A fitted model's guesses for real and hypothetical materials.

| Formula | Symmetry | Functional | Remark | Result |
|---|---|---|---|---|
| InAsP (43.75% P)/Al0.625Ga0.375As0.5625Sb0.4375 heterojunction grown on In0.6875Ga0.3125P(001) | - | ML-HSE06 + SOC | this method failed a lab check | valence band offset ΔE_v (positive if lower in the second layer) -0.20 eV |
| silicon/Si0.78125Ge0.1875Sn0.03125 heterojunction grown on Ge(110) | - | ML-HSE06 + SOC | this method failed a lab check | conduction band offset ΔE_c (positive if lower in the first layer) 0.15 eV |
| Ba(NH3)2Br2 | R-3m | ML-HSE06 hybrid DFT | - | estimated band gap E_g 5.52 eV |
| tetragonal Mg4Nb2Al3Fe6 | P4/mmm | ML-r2SCAN meta-GGA | - | estimated band gap E_g 0.00 eV |
| triclinic BaCa5V2O8(AsO4)2 | P-1 | ML-r2SCAN meta-GGA | - | static ε_r 11.8 |
| Zr2V3Co | Amm2 | ML-r2SCAN meta-GGA | - | Drude plasma frequency 2.13 eV |
| RbLaSe2(10-14) grown on beryllium telluride (110) | - | ML-r2SCAN+rVV10 with HSE06 band edges | - | valence band offset ΔE_v (positive if lower in the substrate) -0.58 eV |
| tetragonal ScRh2In | P4/mmm | ML-r2SCAN meta-GGA | - | shear modulus 72 GPa |
| Zn0.125Cd0.875Te/CdTe on CdTe(001) | - | ML-HSE06 + SOC | this method failed a lab check | valence band offset ΔE_v (positive if lower in the second layer) 0.02 eV |
| praseodymium oxyiodide (001) contacted by BaPd(010) | - | ML-r2SCAN+rVV10 with HSE06 band edges | this method failed a lab check; 4f levels left out | Schottky barrier Φ_n 0.30 eV |
| orthorhombic Ba2CaS3 | Immm | ML-r2SCAN+rVV10 | - | estimated band gap E_g 2.41 eV |
| Ni5Ga3 on InP(001) | - | ML-r2SCAN meta-GGA | - | specific interfacial energy 0.76 J m⁻² |